ML estimates for materials that may not exist

Mn₂IrSi (space group I4̄m2) was studied in ML-r2SCAN, quasi-harmonic to first order, where its mean linear thermal expansion at 300 K by r2SCAN equals 11 10⁻⁶/K.

Within ML-r2SCAN, quasi-harmonic to first order, Ti₆Rh₅ (space group C2/m) is found to have a mean linear thermal expansion at 300 K by r2SCAN of 9 10⁻⁶/K.

DyZrSb (space group I4/mmm) was studied in ML-r2SCAN, quasi-harmonic to first order, where its mean linear thermal expansion at 300 K by r2SCAN equals 10 10⁻⁶/K.

Within ML-r2SCAN, quasi-harmonic to first order, YC (space group Fm3̄m) is found to have a mean linear thermal expansion at 300 K by r2SCAN of 8 10⁻⁶/K.

Within ML-DFT (r2SCAN), KNbS₆ (space group Cc) is found to have a mean linear thermal expansion at 300 K of 22 ppm/K.

Within ML-DFT (r2SCAN), BaLa₂S₃O (space group P1̄) is found to have a mean linear thermal expansion at 300 K of 12 ppm/K.

Within ML-r2SCAN, quasi-harmonic to first order, Zr₉Sc₃Zn₂Mo₂ (space group I4/mmm) is found to have a mean linear thermal expansion at 300 K by r2SCAN of 8 10⁻⁶/K.

Within ML-r2SCAN, quasi-harmonic to first order, Y2As (space group P4/nmm) is found to have a mean linear thermal expansion at 300 K by r2SCAN of 11 10⁻⁶/K.

Within ML-DFT (r2SCAN), VGaGe (space group Fdd2) is found to have a mean linear thermal expansion at 300 K of 14 ppm/K.

Within ML-DFT (r2SCAN), Hf3O (space group R-3c) is found to have a mean linear thermal expansion at 300 K of 7 ppm/K.

Al₂Te₅ (space group I4/m) was studied in ML-r2SCAN+rVV10, where its mean linear thermal expansion at 300 K equals 12 ppm/K.

Within ML-r2SCAN, quasi-harmonic to first order, Cu₂ZnP₈ (space group P2₁/c) is found to have a mean linear thermal expansion at 300 K by r2SCAN of 12 10⁻⁶/K.

Li2YCuP2 (space group P3m1) was studied in ML-r2SCAN+rVV10, quasi-harmonic to first order, where its mean linear thermal expansion at 300 K by r2SCAN equals 16 10⁻⁶/K.

LaCoP (space group Pnma) was studied in ML-DFT (r2SCAN), where its mean linear thermal expansion at 300 K equals 13 ppm/K.

Within ML-DFT (r2SCAN), Ni₂Zn (space group P4/mmm) is found to have a mean linear thermal expansion at 300 K of 13 ppm/K.

Within ML-DFT (r2SCAN), AlZnB₄Ru₄ (space group R3̄c) is found to have a mean linear thermal expansion at 300 K of 7 ppm/K.